# Output of a DFT surrogate for materials that may not exist

ML-r²SCAN predicts that monoclinic VNiC2 in P21/m has a rigidity modulus of 141 GPa.
ML-r²SCAN+rVV10 predicts that monoclinic C8H22Br2Si3 in C2/c has an electron band mass of 0.91 m_e.
ML-RPBE gives the (11-20) hexagonal Sc6FeBi2 surface in P-62m a CO adsorption energy (RPBE) of -2.32 eV.
ML-r²SCAN+D3 predicts that amorphous Ge26Sb18Si20Se36 (remark: a learned potential made the glass) has a predicted band gap excluding tail states of 1.30 eV.